Estimates, from a fitted model

For each compound: ML-estimated forbidden gap [electron volts]; ML-estimated formation enthalpy [eV/atom]; ML-estimated low-frequency dielectric constant; ML-estimated bulk modulus K [GPa]; ML-estimated thermal conductivity κ [W/(m K)]
barium gallium indium selenide BaGaInSe₄, 2.73, -1.24, 9.9, 30, 0.93
CoBi₃SO₉, 2.38, -1.40, 23.7, 63, 1.27
C₃Al₃N₅, 4.19, -0.60, 7.8, 90, 13.5
yttrium magnesium palladium oxide Y₂MgPdO₆, 2.13, -2.81, 15.3, 160, 3.48
TiKAsSe₅, 1.15, -0.80, 20.5, 21, 0.77
silver aluminum gallium sulfide AgAl₀.₉₂Ga₀.₀₈S₂, 3.23, -0.89, 7.5, 71, 0.80
CoP2HS7, 2.18, -0.36, 7.3, 19, 2.21
Cu₆K₁₂Ge₆O₂₄, 2.62, -1.74, 7.1, 54, 2.61